Machine-learned estimates follow: all values approximate what the named method would give, and none is a calculation or measurement. Some random noise has been added.

The pair binding energy obtained with ML-HSE06 for the B_i defect adjacent to substitutional Cr on the Ge site in SiGe (F-43m) (remark: all defects neutral) is about 2.33 eV.
For the W interstitial at the Si(001) face beneath a layer of PdGa5 (remark: an idealized interface), we find the ML-r2SCAN segregation energy (dopant energy at the best interface site minus that inside the semiconductor) to be -1.4 eV.
Modelling the Al (fcc)/Si(110) heterointerface hosting substitutional Bi on the Si site (remark: an idealized interface) with ML-r2SCAN, one finds that the interfacial segregation energy (energy at the preferred interface site, taking the semiconductor interior as zero) is about -1.4 eV.
The value we adopt for the ML-HSE06 interstitial-to-cluster binding energy of an extra N atom between lattice sites held at the dopant-decorated vacancy Mg4V in Ge (remark: all defects neutral) is 4.74 eV.
[ML-HSE06] The pair binding energy for a single Co atom replacing Ge next to substitutional Zr on the Si site in SiGe (F-43m) (remark: all defects neutral) is 1.49 eV.
